Estimated by a model fitted to DFT

formula; symmetry; system; functional; remark; result
3C-SiC; F-43m; Al on Si's site next to Al on Si's site; ML-HSE06 hybrid DFT; -; association energy (energy cost of separating the pair) for Al(Si)^{-} + Al(Si)^{-} → (Al(Si)–Al(Si))^{2-} -0.52 eV
ZrO2; P42/nmc; I migration by the interstitial mechanism, tetragonal, charge +1; ML-predicted r2SCAN meta-GGA; -; migration barrier 1.1 eV
beta-Ga2O3; -; Zr(Ga)-Ba(Ga) complex; ML-HSE06 hybrid DFT; -; association energy (energy cost of separating the pair) for Fermi level at the host's own trapped hole's level -0.04 eV
diamond-cubic Ge; Fd-3m; O(i)-Zn(Ge) complex; surrogate HSE06 hybrid DFT; shallow levels aren't counted; E(2-/-) - E_VBM 0.1 eV
monoclinic HfO2; P21/c; F(i)-P(Hf) complex; ML-estimated HSE06 hybrid DFT; -; association energy (energy cost of separating the pair) for P(Hf)^{3-} + F(i)^{-} → (P(Hf)–F(i))^{4-} -0.1 eV
alpha-quartz SiO2; P3221; C(i)-Zr(Si) complex; ML-predicted HSE06 hybrid DFT; -; association energy (energy cost of separating the pair) for Zr(Si)^{0} + C(i)^{+} → (Zr(Si)–C(i))^{+} 0.52 eV
CaF2; Fm-3m; Sc on Ca's site next to interstitial H; ML-predicted HSE06 hybrid DFT; -; association energy (energy cost of separating the pair) for Fermi level at the conduction band minimum -0.29 eV
zincblende ZnTe; -; diffusion of interstitial copper, neutral; surrogate r2SCAN meta-GGA; -; migration barrier 0.29 eV
wurtzite GaN; -; H(i)-W(Ga) complex; ML-estimated HSE06 hybrid DFT; -; association energy (energy cost of separating the pair) for W(Ga)^{+} + H(i)^{-} → (W(Ga)–H(i))^{0} 1.39 eV
C; Fd-3m; C(i)-O(C) complex; surrogate HSE06 hybrid DFT; -; association energy (energy cost of separating the pair) for Fermi level in the middle of the gap 5.34 eV
BN; F-43m; Mo(B)-Mo(B) complex; surrogate HSE06 hybrid DFT; -; association energy (energy cost of separating the pair) for Mo(B)^{0} + Mo(B)^{0} → (Mo(B)–Mo(B))^{0} 1.73 eV
rocksalt MgO; -; diffusion of interstitial tellurium, -2 charge state; estimated HSE06 hybrid DFT; -; migration barrier 1.65 eV
wurtzite AlN; -; V(Al)-mediated Sb(Al) diffusion, -1 charge state; ML-predicted r2SCAN meta-GGA; -; migration barrier 2.98 eV
zincblende InP; -; diffusion of interstitial oxygen, -2 charge state; ML-r2SCAN meta-GGA; -; migration barrier 1.86 eV
diamond cubic Si; -; C(Si)-Be(Si) complex; ML-estimated HSE06 hybrid DFT; -; association energy (energy cost of separating the pair) for Be(Si)^{2-} + C(Si)^{0} → (Be(Si)–C(Si))^{2-} 0.15 eV
α-Al2O3; R-3c; Br on O's site next to Ta on Al's site; estimated HSE06 hybrid DFT; shallow levels aren't counted; E(+/2+) - E_VBM 5.11 eV
bixbyite Y2O3; -; diffusion of interstitial boron, +1 charge state; ML-predicted r2SCAN meta-GGA; -; migration barrier 1.51 eV
Si2N2O; Cmc21; Lu on Si's site next to interstitial Mn; ML-estimated HSE06 hybrid DFT; -; association energy (energy cost of separating the pair) for Lu(Si)^{-} + Mn(i)^{-} → (Lu(Si)–Mn(i))^{2-} -0.17 eV
wurtzite ZnO; P63mc; Ta(Zn)-Sr(Zn) complex; ML-HSE06 hybrid DFT; -; association energy (energy cost of separating the pair) for Sr(Zn)^{0} + Ta(Zn)^{3+} → (Sr(Zn)–Ta(Zn))^{3+} 0.14 eV
HfZrO4; Pc; Mn on Zr's site next to N on O's site, an ordered alloy; estimated HSE06 hybrid DFT; -; association energy (energy cost of separating the pair) for Mn(Zr)^{2-} + N(O)^{-} → (Mn(Zr)–N(O))^{3-} -0.37 eV
bixbyite Sc2O3; -; diffusion of interstitial molybdenum, +1 charge state; surrogate HSE06 hybrid DFT; -; migration barrier 2.23 eV
beta-Si3N4; P63/m; V(Si)-Ta(Si) complex; estimated HSE06 hybrid DFT; shallow levels aren't counted; E_CBM - E(0/+) 5.52 eV
zircon-type ZrSiO4; -; N(O)-As(O) complex; estimated HSE06 hybrid DFT; shallow levels aren't counted; E(+/2+) - E_VBM 2.52 eV
zincblende ZnS; -; V(Zn)-mediated W(Zn) diffusion, -1 charge state; ML-predicted r2SCAN meta-GGA; -; migration barrier 1.82 eV
Cu2O; Pn-3m; In(Cu)-C(O) complex; estimated HSE06 hybrid DFT; shallow levels aren't counted; E(0/+) - E_VBM 0.17 eV
fcc Ir; -; V(Ir)-mediated Re(Ir) diffusion; ML-estimated r2SCAN meta-GGA; -; migration barrier 2.65 eV
zinc-blende GaP; F-43m; Mg on Ga's site next to O on P's site; ML-estimated HSE06 hybrid DFT; -; association energy (energy cost of separating the pair) for Mg(Ga)^{-} + O(P)^{-} → (Mg(Ga)–O(P))^{2-} 0.51 eV
2H-MoS2; -; Ni(i)-S(Mo) complex; ML-HSE06 hybrid DFT; -; association energy (energy cost of separating the pair) for Fermi level at the conduction band minimum 0.95 eV
ceria (CeO2); Fm-3m; La on Ce's site next to Si on O's site; ML-predicted HSE06 hybrid DFT; -; association energy (energy cost of separating the pair) for La(Ce)^{-} + Si(O)^{2-} → (La(Ce)–Si(O))^{3-} 0.02 eV
c-In2O3; -; Be(i)-N(O) complex; estimated HSE06 hybrid DFT; shallow levels aren't counted; E(3+/4+) - E_VBM 0.75 eV